A fitted model's guesses for real and hypothetical materials (not first-principles results).

Calculations on Am2Te3O12 [C2/c, #15] with ML-r²SCAN + SOC yield a valence spin splitting of 0.00 meV.

With ML-r²SCAN + SOC, we obtain for K2Rb2Sn3Pb3Se12 [Pm] a valence spin splitting of 16.04 meV.

With ML-r²SCAN + SOC, we obtain for In6Y2La6Ca3Sb7P9 [C2, #5] a valence spin splitting of 0.44 meV.

With ML-r²SCAN + SOC, we obtain for K2Ag3I5 [C2/m, #12] a valence spin splitting of 0.00 meV.

Calculations on Sb2P2WS11 [C2/m, #12] with ML-r²SCAN + SOC yield a valence spin splitting of 0.00 meV.

Calculations on LiTiO(AsO4) [P21/c] with ML-r²SCAN + SOC yield a valence spin splitting of 0.00 meV.

With ML-r²SCAN + SOC, we obtain for Cr2Zr(AsO4)2 [P-3] a valence spin splitting of 0.00 meV.

With ML-r²SCAN + SOC, we obtain for ordered In0.5Al0.5S [Cm, #8] a valence spin splitting of 5.09 meV.

Calculations on Si13H17BrNi2N2OPtS [P-1, #2] with ML-r²SCAN + SOC yield a valence spin splitting of 0.00 meV.

With ML-r²SCAN + SOC, we obtain for Pd3Rb2Se4 [Fmmm, #69] a valence spin splitting of 0.00 meV.

With ML-r²SCAN + SOC, we obtain for TiZr3Gd2Na2O12 [C2, #5] a valence spin splitting of 0.53 meV.

Calculations on C11H14ClN3O2S [P-1, #2] with ML-r²SCAN + SOC yield a valence spin splitting of 0.00 meV.

Calculations on PtLaAtO6 [P312, #149] with ML-r²SCAN + SOC yield a valence spin splitting of 95.02 meV.

With ML-r²SCAN + SOC, we obtain for CaPuF6 [R-3] a valence spin splitting of 0.00 meV.

Calculations on SnVO6Bi [P21/c, #14] with ML-r²SCAN + SOC yield a valence spin splitting of 0.00 meV.

Calculations on HfNbAs3O12 [P21, #4] with ML-r²SCAN + SOC yield a valence spin splitting of 0.68 meV.